Wherever a method is named below, the value is a machine-learned estimate of what it would give, not a calculation or measurement. Some random noise has been added.

System: Ir(111) on CeO₂(111) (fluorite type) with 5.6 boron atoms per square nanometre where the two meet (remark: not checked against measurements); functional: estimated r2SCAN; work of separation after relaxation: 2.07 J/m^2.
Estimated HSE06 puts the binding energy (positive if they attract) (between neutral defects) for a Cr_Si-Zr_i pair in diamond cubic silicon at 2.05 eV.
Applied to the RuAl(110)/W₂C(101) (ζ-Fe2N type) interface after the addition of magnesium at an areal density of 8.2 nm^-2 (remark: not checked against measurements), estimated r2SCAN gives the film-substrate work of separation (including relaxation, with the impurity remaining on the surface where it is more stable) as 2.0 J/m^2.
[estimated HSE06] The binding energy (positive if they attract) (between neutral defects) for interstitial Pt next to interstitial Ta in α-Al2O3 (R-3c) is 2.9 eV.
